Predictions of a model fitted to DFT for real and hypothetical materials (not calculations):

[ML-r²SCAN+U+rVV10] CsGeAuO6 in Pccm, No. 49: CBM effective mass = 4.3 m_e